Estimated by a model fitted to DFT

hexagonal lanthanum(III) oxide, Y replacing La complexed with Fe replacing La | surrogate HSE (remark: shallow levels aren't counted) | (+/0) level relative to the valence band maximum 0.97 eV
zinc-blende ZnS (F-43m), Na on Zn's site next to Na on Zn's site | ML-estimated HSE | binding energy (> 0 is attractive) for (Na_Zn–Na_Zn)′ formed from Na_Zn′ + Na_Zn′ + h⁺ -0.03 eV
beta-Ga2O3 (C2/m), N on O's site next to Se on O's site | ML-estimated HSE (remark: shallow levels aren't counted) | (2+/+) level relative to the valence band maximum 1.31 eV
h-boron nitride, Fe in an interstitial position complexed with Zn replacing B | surrogate HSE | binding energy (> 0 is attractive) for neutral defects 3.91 eV
HfO2 (Pca21), Lu on Hf's site next to W on Hf's site | ML-HSE | binding energy (> 0 is attractive) for (Lu_Hf–W_Hf)′′′′′ formed from Lu_Hf′ + W_Hf′′′′ -0.38 eV
rhombohedral lithium metatantalate (R3c, rhombohedral), vacancy-assisted diffusion of substitutional S on O sites, q = 0 | ML-predicted HSE | migration barrier 3.53 eV
fluorite-type cobalt disilicide (Fm-3m, cubic), vacancy-assisted diffusion of substitutional O on Si sites | estimated r²SCAN | migration barrier 2.12 eV
anatase titanium(IV) oxide (I41/amd, tetragonal), Sb_i diffusion, q = +1 | ML-predicted r²SCAN | migration barrier 1 eV